Properties predicted by machine learning for materials that may not exist (not calculations)

Calculations on a-Ca0.51Zr0.19B0.3 with ML-r²SCAN (remark: a learned potential made the glass; the modulus is about 15% above a fully relaxed glass's) yield a Young's modulus of 29.3 GPa.